Task: estimate the ML-r2SCAN+rVV10 result for Al0.57La0.28Zn0.15O0.64N0.52 glass (remark: a learned potential made the glass).
Answer: density 4.6 g/cm³

Q: What does ML-r2SCAN+rVV10 give for amorphous Hf76Si12Zr7Al5 oxide (remark: a learned potential made the glass)?
A: The density is 8.1 g/cm³.

Q: What does ML-r2SCAN+rVV10 give for Te53As26Sb21 glass (remark: a learned potential made the glass)?
A: The density is 5.6 g/cm³.

Task: estimate the ML-DFT (r2SCAN) result for amorphous Co89Si11 (remark: a learned potential made the glass).
Answer: density 8.4 g/cm³

Q: What does ML-r2SCAN+rVV10 give for SrO-BaO glass (50 mol% BaO, balance SrO) (remark: a learned potential made the glass)?
A: The density is 5.0 g/cm³.

Q: What does ML-r2SCAN+rVV10 give for amorphous Al66Mo21Ta13 oxide (remark: a learned potential made the glass)?
A: The density is 4.7 g/cm³.

Task: estimate the ML-DFT (r2SCAN) result for Co64B36 glass (remark: a learned potential made the glass).
Answer: density 7.9 g/cm³

Task: estimate the ML-r2SCAN+rVV10 result for Se41Te29Sb25Ag5 glass (remark: a learned potential made the glass).
Answer: density 5.6 g/cm³

Q: What does ML-r2SCAN+rVV10 give for amorphous Si72Se28 oxide (remark: a learned potential made the glass)?
A: The density is 2.8 g/cm³.

Q: What does ML-DFT (r2SCAN) give for amorphous Fe54Co27B19 (remark: a learned potential made the glass)?
A: The density is 7.7 g/cm³.

Q: What does ML-r2SCAN+rVV10 give for Al2O3-SrO-ZrO2-SiO2 glass (molar ratio 38.9:34.7:19.4:6.9) (remark: a learned potential made the glass)?
A: The density is 3.7 g/cm³.

Task: estimate the ML-r2SCAN+rVV10 result for Al2O3-Ga2O3-GeO2 glass (molar ratio 56.7:35.6:7.7) (remark: a learned potential made the glass).
Answer: density 4.0 g/cm³

Q: What does ML-r2SCAN+rVV10 give for ZrO2-SiO2-TiO2-Al2O3 glass (molar ratio 48.4:28:16.1:7.5) (remark: a learned potential made the glass)?
A: The density is 4.1 g/cm³.

Q: What does ML-r2SCAN+rVV10 give for ZrO2-HfO2-Bi2O3-La2O3 glass (molar ratio 52.4:25.6:12.2:9.8) (remark: a learned potential made the glass)?
A: The density is 7.1 g/cm³.

Q: What does ML-r2SCAN+rVV10 give for Se86Sb8Hf6 glass (remark: a learned potential made the glass)?
A: The density is 4.7 g/cm³.

Q: What does ML-r2SCAN+rVV10 give for amorphous Al77La18Zr5 oxynitride with 46% N (remark: a learned potential made the glass)?
A: The density is 4.1 g/cm³.

Q: What does ML-r2SCAN+rVV10 give for S74Zn17Ag9 glass (remark: a learned potential made the glass)?
A: The density is 3.2 g/cm³.

Task: estimate the ML-r2SCAN+rVV10 result for amorphous Al59Zr27Sn14 oxynitride with 79% N (remark: a learned potential made the glass).
Answer: density 4.5 g/cm³

Q: What does ML-r2SCAN+rVV10 give for Hf0.63Sc0.26Ti0.11O1.12N0.5 glass (remark: a learned potential made the glass)?
A: The density is 7.9 g/cm³.

Q: What does ML-r2SCAN+rVV10 give for Ga2O3-doped ZrO2 glass (5.8 mol% Ga2O3) (remark: a learned potential made the glass)?
A: The density is 5.5 g/cm³.

Q: What does ML-r2SCAN+rVV10 give for TeO2-GeO2-P2O5-B2O3 glass (molar ratio 45.6:43.3:6.7:4.4) (remark: a learned potential made the glass)?
A: The density is 4.5 g/cm³.

Task: estimate the ML-r2SCAN+rVV10 result for amorphous Al96Ti4 oxide (remark: a learned potential made the glass).
Answer: density 3.2 g/cm³

Q: What does ML-r2SCAN+rVV10 give for SiO2-Al2O3-La2O3 glass (molar ratio 75:16.9:8.1) (remark: a learned potential made the glass)?
A: The density is 3.0 g/cm³.

Q: What does ML-r2SCAN+rVV10 give for amorphous Hf39Ta32La20Al9 oxide (remark: a learned potential made the glass)?
A: The density is 7.9 g/cm³.

Task: estimate the ML-r2SCAN+rVV10 result for Te46Se40P12Ge2 glass (remark: a learned potential made the glass).
Answer: density 4.9 g/cm³

Task: estimate the ML-r2SCAN+rVV10 result for amorphous La56Nb44 oxide (remark: a learned potential made the glass).
Answer: density 5.6 g/cm³

Q: What does ML-r2SCAN+rVV10 give for amorphous Y49Ga45B6 oxynitride with 65% N (remark: a learned potential made the glass)?
A: The density is 5.1 g/cm³.

Task: estimate the ML-r2SCAN+rVV10 result for amorphous Ba70Fe30 oxide (remark: a learned potential made the glass).
Answer: density 5.4 g/cm³

Q: What does ML-r2SCAN+rVV10 give for Si62Ge17Ta13Ag8 glass (remark: a learned potential made the glass)?
A: The density is 6.1 g/cm³.

Q: What does ML-r2SCAN+rVV10 give for Al2O3-Lu2O3-HfO2 glass (molar ratio 40.8:25.8:33.3) (remark: a learned potential made the glass)?
A: The density is 6.7 g/cm³.

Task: estimate the ML-r2SCAN+rVV10 result for amorphous Ge9Si22Sn69 (remark: a learned potential made the glass).
Answer: density 5.5 g/cm³

Task: estimate the ML-r2SCAN+rVV10 result for amorphous Sn6Se60Te34 (remark: a learned potential made the glass).
Answer: density 5.0 g/cm³